Surrogate-model predictions

Calculations on the first-neighbour pair formed by a single Al atom replacing C and one Cl atom in place of a host C atom in C [Fd-3m] with ML-estimated HSE06 yield a complex binding energy, Al_C(-1) + Cl_C(0) → Al_C–Cl_C(-1) of 1.52 eV.
Calculations on the In_Al-C_i pair in α-Al2O3 with ML-estimated HSE06 yield a neutral complex dissociation energy of 0.34 eV.
Calculations on interstitial Cu next to interstitial H in diamond cubic Si [Fd-3m] with estimated HSE06 yield a complex binding energy for total charge +2 of -0.21 eV.
With surrogate HSE06, we obtain for Ta on Hf's site next to interstitial Fe in monoclinic HfO2 a binding energy (positive if they attract) (Ta_Hf(-1) + Fe_i(-1) → Ta_Hf–Fe_i(-2)) of 0.39 eV.
Calculations on Ga on N's site next to Hf on Ga's site in wurtzite GaN with surrogate HSE06 yield a Fermi-level-dependent binding energy at the conduction band's bottom of 1.3 eV.
Calculations on a Zn atom occupying a Si site next to a K atom at an interstitial site in α-quartz SiO2 [P3221] with ML-estimated HSE06 yield a complex binding energy with E_F at the conduction band's bottom of 0.24 eV.
Calculations on a nearest-neighbor pair of Se replacing an O atom and Lu on the Ga site in beta-Ga2O3 with ML-HSE06 yield a binding energy (positive if they attract) (Fermi level at the conduction band's bottom) of -0.3 eV.
Calculations on interstitial Na next to interstitial vanadium (V, which isn't a vacancy) in wurtzite ZnO [P63mc] with ML-predicted hybrid DFT (HSE06) yield an E_bind (Na_i^+ + vanadium_i^2+ -> (Na_i–vanadium_i)^3+, > 0 is attractive) of -0.79 eV.
Calculations on the 1NN complex of Se on the O sublattice with a single Zr atom replacing In in cubic In2O3 with surrogate HSE06 yield a binding energy evaluated at the host's own trapped hole's level of -1.62 eV.
Calculations on an interstitial O atom in the first coordination shell of the Zr-on-In substitution in InGaZnO4 [P2/m] (an ordered alloy) with estimated HSE06 yield a complex binding energy, Zr_In(+1) + O_i(-2) → Zr_In–O_i(-1) of 1.18 eV.
With estimated HSE06, we obtain for Be on Zr's site next to Ca on Zr's site in monoclinic ZrO2 a binding energy for E_F pinned at the host's own trapped hole's level of 1.34 eV.
With estimated HSE06, we obtain for one Re atom in place of a host Sc atom and P substituting for Sc side by side in bixbyite Sc2O3 a pair binding energy at total charge +3 of 0.14 eV.